- ZnBe2Se3 (Cc), substitutional N impurity at the Se site: an ML model of the study of a defect (r2SCAN, against HSE06's band edges) (remark: further charges may be stable) defect formation energy E_f (E_F at midgap, most favorable chemical potentials) 1.26 eV
- sanmartinite (zinc tungstate), substitutional Cl impurity at the O site, growth conditions giving the lowest defect formation energy: ML-r2SCAN with HSE06 band edges (remark: further charges may be stable) defect formation energy at mid-gap 0.92 eV
- Sr3Ta6Si4O26 (P-62m), substitutional Co impurity at the Ta site, growth conditions giving the lowest defect formation energy: ML-r2SCAN with HSE06 band edges (remark: further charges may be stable) defect formation energy at mid-gap 1.81 eV
- Zn2MnTe3 (P3m1), substitutional F impurity at the Te site, growth conditions giving the lowest defect formation energy: ML-r2SCAN with HSE06 band edges (remark: further charges may be stable) defect formation energy at mid-gap 1.90 eV
- cadmium oxide (P6_3mc), substitutional Li impurity at the Cd site, growth conditions giving the lowest defect formation energy: ML-r2SCAN with HSE06 band edges (remark: further charges may be stable) defect formation energy at mid-gap 1.44 eV
- BeAl2Ta2O9 (Cc), V on Al's site, in the growth that favours it most: ML-r2SCAN with HSE06 band edges (remark: further charges may be stable) defect formation energy at mid-gap -0.08 eV
- ordered BaGe0.5Si0.5P2 (Cmc2_1), missing Si atom, growth conditions giving the lowest defect formation energy: ML-r2SCAN with HSE06 band edges (remark: further charges may be stable) defect formation energy at mid-gap 1.15 eV
- InSiS3 (C2/m), substitutional As impurity at the S site, growth conditions giving the lowest defect formation energy: ML-r2SCAN+rVV10 with HSE06 band edges (remark: further charges may be stable) defect formation energy at mid-gap 0.86 eV
- Cu2SiS3 (Cc), substitutional As impurity at the Si site, growth conditions giving the lowest defect formation energy: ML-r2SCAN with HSE06 band edges (remark: further charges may be stable) defect formation energy at mid-gap 1.82 eV
- silicon carbide (P6_3mc), substitutional Pb impurity at the Si site: an ML model of the study of a defect (r2SCAN, against HSE06's band edges) (remark: further charges may be stable) defect formation energy E_f (E_F at midgap, most favorable chemical potentials) 4.62 eV
- SmPaO4 (C2/c), interstitial Sm, in the growth that favours it most: ML-r2SCAN with HSE06 band edges (remark: further charges may be stable) defect formation energy at mid-gap 1.84 eV
- SiO2 (P41212), interstitial H: an ML model of the study of a defect (r2SCAN, against HSE06's band edges) (remark: further charges may be stable) defect formation energy E_f (E_F at midgap, most favorable chemical potentials) 1.91 eV